Neural-network predictions for known or invented materials (not simulated directly).

Task: estimate the ML-r²SCAN shifted to the HSE06 gap result for SnY2O3F2 (space group I41).
Answer: birefringence in the long-wavelength limit 0.06

Task: estimate the ML-r2SCAN result for Co₂InSc (space group Pmma, orthorhombic).
Answer: elastic modulus c44 50 GPa

Q: What does ML-r²SCAN+rVV10 give for MnSe₄Ti (space group Pbam, orthorhombic)?
A: The Poisson's ratio is 0.27.

Task: estimate the ML-r²SCAN+rVV10 result for Bi₄Gd₅Rh (space group Pmm2, orthorhombic).
Answer: ε_2 at 633 nm 14

Task: estimate the ML-r²SCAN + spin-orbit coupling result for CoIrSn₂Zr₂ (space group Pm, monoclinic).
Answer: valence-band spin-splitting strength α_v 0.072 eV Å

Task: estimate the ML-r²SCAN with HSE06's shift result for amorphous In46Si43Ga11 oxide (remark: a learned potential made the glass; this method failed a lab check).
Answer: refractive index at 633 nm 1.79

Task: estimate the ML-r2SCAN result for AgSn(SO4)2 (space group Pbcm).
Answer: predicted minimum direct band gap 0.8 eV

Q: What does ML-r2SCAN give for CoZr₃ (space group F4̄3m, cubic)?
A: The elastic modulus c44 is 29 GPa.